According to ML-r2SCAN+rVV10, Fm-3m BaO(100) on Pm-3m BaSnO3(110), fit 2 (remark: this method failed a lab check) has a W<sub>sep</sub> of 0.61 J/m^2.
At the ML-r2SCAN+rVV10 level, NdGa<sub>2</sub>(10-11) deposited on SnF<sub>3</sub>(110) (remark: this method failed a lab check) shows a W<sub>sep</sub> of 1.42 J/m^2.
At the ML-r2SCAN+rVV10 level, Cr(100) deposited on AcBr<sub>3</sub>(10-10) (remark: this method failed a lab check) shows a W<sub>sep</sub> of 0.45 J/m^2.
At the ML-r2SCAN+rVV10 level, Pm-3m TiRu(100) on P43212 SiO2(001) (remark: this method failed a lab check) shows a W<sub>sep</sub> of 2.93 J/m^2.
According to ML-r2SCAN+rVV10, hexagonal MoTe<sub>2</sub>(0001) deposited on Li<sub>2</sub>Te(111) (remark: this method failed a lab check) has a W<sub>sep</sub> of 0.28 J/m^2.
At the ML-r2SCAN+rVV10 level, F-43m GaSb(100) on Fm-3m Cs2SnCl6(110) (remark: this method failed a lab check) shows a W<sub>sep</sub> of 0.31 J/m^2.
According to ML-r2SCAN+rVV10, Fm-3m Co2FeAl(110) on P4/mbm Nb3Si2(100) (remark: this method failed a lab check) has a W<sub>sep</sub> of 3.79 J/m^2.
According to ML-r2SCAN+rVV10, I-42d CuGaS2(110) on Fm-3m MnSe(100) (remark: this method failed a lab check) has a W<sub>sep</sub> of 0.74 J/m^2.
According to ML-r2SCAN+rVV10, Pd(111) deposited on Rh(111) (remark: this method failed a lab check) has a W<sub>sep</sub> of 4.43 J/m^2.
According to ML-r2SCAN+rVV10, Fe<sub>3</sub>Al<sub>2</sub>Si<sub>4</sub>(010) deposited on NaCl(100) (remark: this method failed a lab check) has a W<sub>sep</sub> of 0.52 J/m^2.
According to ML-r2SCAN+rVV10, BaCu<sub>2</sub>S<sub>2</sub>(001) deposited on InGaZnO<sub>4</sub>(11-20) (remark: this method failed a lab check) has a W<sub>sep</sub> of 1.29 J/m^2.
At the ML-r2SCAN+rVV10 level, KMgF<sub>3</sub>(110) deposited on LiRhO<sub>2</sub>(10-14) (remark: this method failed a lab check) shows a W<sub>sep</sub> of 0.77 J/m^2.
According to ML-r2SCAN+rVV10, Ni<sub>3</sub>Sn<sub>4</sub>(20-1) deposited on GeSe(100) (remark: this method failed a lab check) has a W<sub>sep</sub> of 0.90 J/m^2.
At the ML-r2SCAN+rVV10 level, R-3m KLaS2(10-14) on R-3m GeSb2Te4(0001) (remark: this method failed a lab check) shows a W<sub>sep</sub> of 0.32 J/m^2.
According to ML-r2SCAN+rVV10, SiS<sub>2</sub>(010) deposited on DyCl<sub>3</sub>(001), fit 2 (remark: this method failed a lab check) has a W<sub>sep</sub> of 0.12 J/m^2.
According to ML-r2SCAN+rVV10, TaB(010) deposited on Ag(100), fit 4 (remark: this method failed a lab check) has a W<sub>sep</sub> of 3.25 J/m^2.